Estimates, from a fitted model

# ML-estimated E_g [eV]; ML-estimated ion-clamped dielectric constant; ML-estimated formation enthalpy [eV atom⁻¹]
Zn₀.₀₆Al₀.₉₅Sb₀.₉₄Te₀.₀₅ 1.6 10.0 -0.27
Cs₄HgSb₂PtSe₈ 1.4 5.9 -0.79
Ba₃GeTe₃Se₄ 1.3 6.7 -1.4
Mg₂Mn₃O₈ 1.7 5.1 -2.3
Mn₂Ge₀.₉₉Ti₀.₀₁P₄O₁₄ 4.8 2.73 -2.4
Li₀.₃₆Cu₀.₂₄Sn₂As₂ 0.55 17.5 -0.20
K₂NaNbSe₄ 2.4 4.38 -1.2
Ge₀.₁₈Sn₀.₈₂Se 0.9 15.7 -0.41
Ba₃O₄ 3.1 3.94 -2.6
Mg2NiMoO6 2.3 4.32 -2.3
Mg3(AsO4)2 5.6 2.73 -2.4
NaLa₂TaTe₆ 0.41 11.4 -1.2
H₂Zn 4.6 4.06 0.04
Ca₃Al₂As₆H₆O₁₈ 4.8 3.21 -1.9
Tl₂TeS₂.₇Se₀.₃ 1.5 8.9 -0.21
Cr₂Te₃O₁₂ 2.4 4.25 -1.5
Ba₂FeV₂O₈ 1.8 3.90 -2.7
VO₁.₈Te₀.₂ (P2₁/c) 0.56 8.2 -2.3
BaPt(PO₄)₂ 2.5 3.49 -2.3
SrFe₂S₁.₄O₁.₆ 1.0 5.4 -1.7
NaAlSnS₄ 2.9 4.31 -1.0
As₂H₁₈WC₆Cl₄ 3.2 2.96 -0.19
CdS₀.₈₉Te₀.₁₁ 2.1 5.5 -0.74
SnSO 2.4 5.5 -1.2